Estimated by a model fitted to DFT

ML-predicted r²SCAN+rVV10 gives Pnma Sb2S3(100) on Pnma LaRhO3(100) a work per unit area to separate the interface into two free surfaces of 1 J m-2.